Please note that all values here are machine-learned estimates of the indicated method's results, not actual calculations or measurements. Some random noise has been added.

The surrogate HSE06 result for the interstitial trapping energy of a single Hf interstitial attached to a vacant site bordered by three As in substitutional positions in Ge (remark: all defects neutral) is 2.4 eV.
For In on the Si sublattice sitting between the NbC film and the Si(001) surface (remark: an idealized interface), the dopant segregation energy (positive if the dopant prefers the semiconductor interior to every interface site) expected from surrogate r2SCAN is about -1.04 eV.
Q: What is the surrogate r2SCAN energy of segregation (dopant at the optimal interface site minus dopant in the semiconductor) for the Mo3Si/Si(111) heterointerface hosting an extra Hf atom between lattice sites (remark: an idealized interface)? A: about -2.12 eV.
The surrogate r2SCAN number for the work of separation (relaxed, with the impurity staying on whichever surface gives the lower energy) of a film of Ru(0001) on B-ended aluminium diboride-type ScB2(11-21) with 9.5 atoms/nm² of O at the interface (remark: not checked against measurements) is about 0.97 J/m2.
For a system consisting of As at a site normally held by Ge and the Li_Si substitutional defect side by side in SiGe, the surrogate HSE06 defect binding energy (pair and separate parts all uncharged, positive means bound) is 1.9 eV.
For a system consisting of substitutional Se on the Si site at the interface between Ba (bcc) and Si(001) (remark: an idealized interface), the surrogate r2SCAN segregation energy per dopant atom is about -2.3 eV.
Within surrogate r2SCAN, the interfacial segregation energy for an interstitial Ag atom located at the Si(111)/LaH2 (relaxed from COD 1538926) boundary (remark: an idealized interface) comes to -0.95 eV.
The surrogate r2SCAN number for the energy of segregation (dopant at the optimal interface site minus dopant in the semiconductor) of the ZrMo2 (relaxed from COD 1522745)/Si(111) interface with Al at a site normally held by Si (remark: an idealized interface) is -1.3 eV.
With exchange and correlation described by surrogate r2SCAN, the relaxed separation energy per unit area for Ru(0001) bonded to HfO2(001) (tetragonal zirconia structure) with 13.1 B atoms per square nanometre in between (remark: not checked against measurements) is 1.49 J/m2.
What does surrogate r2SCAN+rVV10 give for the work of separation after relaxation of TiN(001) on α-MoB-type MoB(112) with S at a coverage of 0.61 ML trapped beneath the film (remark: this method has passed no lab check, and failed one on pairs that react)? 1.2 J/m².
Method: surrogate HSE06; property: pair binding energy (energy of the isolated neutral defects minus that of the neutral pair); structure: one C atom in place of a host Si atom next to an extra Li atom between lattice sites in SiGe (F-43m); value: 0.22 eV.
Modelling substitutional N at the buried interface of LaGe-covered SiGe(001) (remark: an idealized interface) with surrogate r2SCAN, one finds that the dopant segregation energy (best interface site relative to the semiconductor interior, negative if the interface is preferred) is -2.10 eV.
The surrogate HSE06 data give the defect-pair binding energy for a single Ru interstitial paired with the Ru_i defect at nearest-neighbour distance in SiGe (remark: all defects neutral) as about 0.9 eV.
